Machine-learning estimates, not calculations

ML-predicted HSE06 predicts that a Ni_i interstitial beside In on the La site in rhombohedral LaAlO3 (remark: shallow levels aren't counted) has a location of ε(+2/+1) above the valence band edge of 2.27 eV.
ML-estimated HSE06 predicts that a complex of Sn in place of one C atom and a Ni atom at an interstitial site in cubic diamond (C) (remark: shallow levels aren't counted) has a +1/0 charge-state transition energy above the VBM of 2.1 eV.
estimated HSE06 predicts that K on the Zr sublattice with interstitial Cl as its nearest neighbour in monoclinic ZrO2 (remark: shallow levels aren't counted) has a transition level above valence band (-2/-3) of 3.05 eV.
surrogate HSE06 predicts that a nearest-neighbor pair of substitutional W on the Hf sublattice and B replacing a Hf atom in polar orthorhombic HfO2 (Pca21) (remark: shallow levels aren't counted) has a -2/-3 charge-state transition energy above the VBM of 5.17 eV.
ML-predicted HSE06 gives a single La atom replacing Ga with one H atom in an interstitial position as its nearest neighbour in β-Ga2O3 (remark: shallow levels aren't counted) a ε(+2/+1) − E_V of 0.3 eV.
estimated HSE06 predicts that the Re_In-S_O complex in bixbyite In2O3 (remark: shallow levels aren't counted) has a E(+2/+1) − E_VBM of 2.15 eV.
ML-estimated HSE06 gives Na occupying one Al site and one Si atom in place of a host Al atom side by side in wurtzite AlN (P63mc) (remark: shallow levels aren't counted) a position of the 0/-1 level above the VBM of 1.32 eV.
ML-HSE06 gives As on Ce's site next to Sc on Ce's site in ceria (CeO2) (remark: shallow levels aren't counted) a +1/0 thermodynamic level (from VBM) of 0.85 eV.
ML-HSE06 gives In at a site normally held by Si as a nearest neighbour of one Pd atom in place of a host Si atom in silicon (remark: shallow levels aren't counted) a 0/-1 level, VBM-referenced of 0.76 eV.
ML-predicted HSE06 gives Ti occupying one La site in the first coordination shell of La substituting for O in hexagonal La2O3 (P-3m1) (remark: shallow levels aren't counted) a +7/+6 charge-state transition energy above the VBM of 0.21 eV.
surrogate HSE06 gives interstitial Cl next to a Co interstitial in wurtzite GaN (remark: shallow levels aren't counted) a position of the +3/+2 level above the VBM of 0.72 eV.
ML-HSE06 predicts that the B_Mo-Li_i complex in 2H-MoS2 (P63/mmc) (remark: shallow levels aren't counted) has a (-1/-2) level measured from the valence band maximum of 0.68 eV.
estimated HSE06 predicts that a complex of titanium at a boron site and yttrium in place of one boron atom in h-BN (P63/mmc) (remark: shallow levels aren't counted) has a (+2/+1) level measured from the valence band maximum of 0.28 eV.
surrogate HSE06 predicts that Nb on Si's site next to Zn on Si's site in α-quartz SiO2 (remark: shallow levels aren't counted) has a transition level for +1/0 relative to the VBM of 1.08 eV.
surrogate HSE06 gives the nearest-neighbour configuration of Si at a site normally held by Hf and one In atom in place of a host Hf atom in hafnon, HfSiO4 (remark: shallow levels aren't counted) a transition level above valence band (-2/-3) of 5.71 eV.
surrogate HSE06 gives the Cl_O substitutional defect and substitutional C on the Sn site side by side in rutile SnO2 (remark: shallow levels aren't counted) a thermodynamic +3/+2 level above the valence band of 0.26 eV.